formula, space group, case, method, remark, result
TcCaBr6, C2, -, ML-DFT-HSE06, -, estimated Eg 2.6 eV
"non-crystalline C:H (47 at.% H, 2.110 g/cc)", -, -, ML-r2SCAN+rVV10, a learned potential made the glass, elastic modulus 218 GPa
BiMnB2, P-6m2, (11-22) slab, ML-RPBE, -, E_ads(H) from RPBE -0.2 eV
HgSc4MgO8, I4/mmm, -, ML-DFT-r2SCAN, -, effective hole mass 1.5 mₑ
Ru7Rh3, C2/m, -, ML-DFT-r2SCAN, -, plasma frequency ωp 7.6 eV
hexagonal CdO(10-10) with a bcc Mo(110) overlayer, -, -, ML-r2SCAN+rVV10, this method failed a lab check, work of separation W_sep 2.8 J m-2
tetragonal MnF2(110)/defect chalcopyrite ZnAl2Se4(100) interface, -, -, ML-r2SCAN+rVV10 with HSE06 band edges, -, VBM of the film relative to the substrate -0.5 eV
Li2B4N5H, Pnma, -, ML-DFT-r2SCAN, -, G-modulus 43 GPa